Machine-learning estimates, not calculations

When a pair made of a vanadium interstitial defect and Cu-site Hf in cuprite Cu2O is calculated with estimated HSE (remark: shallow levels aren't counted), the (+1/0) CTL above the VBM is 1.42 eV.
We ran ML-predicted HSE on a pair made of a vanadium interstitial defect and a Ga vacancy defect in β-Ga2O3 (remark: shallow levels aren't counted) and found that its (+2/+1) CTL above the VBM is 1.38 eV.
We ran ML-estimated HSE on a pair made of a Na interstitial defect and a N vacancy defect in hexagonal BN (remark: shallow levels aren't counted) and found that its (+1/0) CTL above the VBM is 2.48 eV.
When a pair made of a Cr interstitial defect and Ga-site Ca in alpha-GaN is calculated with surrogate HSE (remark: shallow levels aren't counted), the (+1/0) CTL above the VBM is 2.25 eV.
We ran surrogate HSE on a pair made of O-site Se and Hf-site Mg in monoclinic HfO2 (P21/c) (remark: shallow levels aren't counted) and found that its (+4/+2) CTL above the VBM is 1.25 eV.
When Mg on Mo's site next to Si on S's site in 2H-MoS2 (P63/mmc) is calculated with surrogate HSE, the association energy (isolated defects minus complex) for Mg_Mo^{-2} + Si_S^{0} ⇌ (Mg_Mo-Si_S)^{-2} is 0.57 eV.
When a pair made of a Si vacancy defect and C-site Y in 4H-SiC is calculated with ML-estimated HSE (remark: shallow levels aren't counted), the (−1/−2) CTL above the VBM is 2.64 eV.
We ran estimated HSE on a pair made of Zr-site P and Zr-site B in monoclinic HfZrO4 (Pc) (an ordered alloy) and found that its association energy (isolated defects minus complex) for B_Zr^{-1} + P_Zr^{-1} ⇌ (B_Zr-P_Zr)^{-2} is 0.74 eV.
When As on Zn's site next to a vacancy of O in wurtzite ZnO (P63mc) is calculated with ML-estimated HSE, the association energy (isolated defects minus complex) for As_Zn^{+1} + Vac_O^{+2} ⇌ (As_Zn-Vac_O)^{+3} is 0.16 eV.
When a pair made of Al-site Sb and Al-site C in θ-Al2O3 (C2/m) is calculated with ML-HSE (remark: shallow levels aren't counted), the (+1/0) CTL above the VBM is 4.52 eV.
We ran estimated HSE on migration of the Ta interstitial in ordered zinc-blende SiGe (F-43m) (q = -1) and found that its migration barrier is 2.06 eV.
We ran ML-HSE on interstitial Cu next to interstitial F in α-quartz SiO2 (P3221) (remark: shallow levels aren't counted) and found that its (0/−2) CTL above the VBM is 6.74 eV.
We ran ML-estimated HSE on a pair made of La-site Sn and O-site S in hexagonal La2O3 (P-3m1) and found that its association energy (isolated defects minus complex) for EF at midgap is 1.17 eV.
We ran estimated HSE on a pair made of Al-site Hf and N-site As in wurtzite AlN and found that its association energy (isolated defects minus complex) for EF at midgap is 0.06 eV.
When Ca on Y's site next to Mo on Y's site in cubic Y2O3 (Ia-3) is calculated with ML-estimated HSE, the association energy (isolated defects minus complex) for Ca_Y^{-1} + Mo_Y^{+1} ⇌ (Ca_Y-Mo_Y)^{0} is 0.41 eV.
When a pair made of O-site C and O-site C in bixbyite Sc2O3 is calculated with estimated HSE (remark: shallow levels aren't counted), the (+8/+6) CTL below the CBM is 5.05 eV.
We ran ML-predicted r²SCAN on diffusion of N-site Sn via N vacancies in WC-type TaN (P-6m2) and found that its migration barrier is 5.33 eV.
When a pair made of an O vacancy defect and Ti-site Fe in anatase TiO2 is calculated with estimated HSE, the association energy (isolated defects minus complex) for Fe_Ti^{+1} + Vac_O^{+2} + h⁺ ⇌ (Fe_Ti-Vac_O)^{+4} is -0.03 eV.
When a pair made of Ga-site Li and Ga-site Be in cubic GaAs is calculated with ML-predicted HSE, the association energy (isolated defects minus complex) for Be_Ga^{-1} + Li_Ga^{-2} ⇌ (Be_Ga-Li_Ga)^{-3} is -0.61 eV.
When a pair made of a Ni interstitial defect and a substitutional Si dopant in α-Ge is calculated with estimated HSE, the association energy (isolated defects minus complex) for Si_Ge^{0} + Ni_i^{0} ⇌ (Si_Ge-Ni_i)^{0} is 0.1 eV.
We ran ML-estimated r²SCAN on diffusion of Si-site Nb via Si vacancies in diamond-cubic Si (Fd-3m) (q = +1) and found that its migration barrier is 2.03 eV.
When a pair made of La-site Zn and Al-site K in rhombohedral perovskite LaAlO3 is calculated with surrogate HSE, the association energy (isolated defects minus complex) for K_Al^{+2} + Zn_La^{0} ⇌ (K_Al-Zn_La)^{+2} is 1.59 eV.
We ran ML-HSE on a pair made of a Cl interstitial defect and a Ti-on-O antisite defect in tetragonal SrTiO3 (I4/mcm) and found that its association energy (isolated defects minus complex) for Ti_O^{+2} + Cl_i^{-1} ⇌ (Ti_O-Cl_i)^{+1} is 0.87 eV.
When a pair made of In-site Ta and O-site Se in monoclinic InGaZnO4 (P2/m) (an ordered alloy) is calculated with ML-estimated HSE (remark: shallow levels aren't counted), the (+4/+2) CTL above the VBM is 0.39 eV.